Surrogate-model predictions

Formula  Functional  Remark  Work of separation [J/m²]
Nb5Te4(100) covered by Ni2Si(100)  estimated r2SCAN+rVV10  -  1.25
SrSn2As2(0001) covered by Nb3Au(110)  estimated r2SCAN+rVV10  -  2.33
NbRh3(110) covered by AlTi4N3(0001)  estimated r2SCAN+rVV10  -  5.26
Cs2SnCl6(111) covered by PtSe2(0001)  estimated r2SCAN+rVV10  this method failed a lab check: work of separation  0.3
Ga2AsP(100) [zincblende (110)] covered by ilmenite-type CaSnO3(10-14)  estimated r2SCAN+rVV10  -  1.27
Ni2B(101) covered by NiB(110)  estimated r2SCAN+rVV10  -  4.23
Co2MnSi(111) covered by LaZn(111)  estimated r2SCAN+rVV10  -  3.41
Fm-3m Pb(111) on C2/m Y2Si2O7(010)  estimated r2SCAN+rVV10  this method failed a lab check: work of separation  0.72
SnTe(110) covered by TiNb3O6(10-11)  estimated r2SCAN+rVV10  -  0.72
AlAs(110) covered by InSe(0001) (P63/mmc)  estimated r2SCAN+rVV10  -  0.17
ZrW2(111) covered by SrHg(111)  estimated r2SCAN+rVV10  -  2.95
Rh(111) covered by PdGa(100)  estimated r2SCAN+rVV10  -  3.47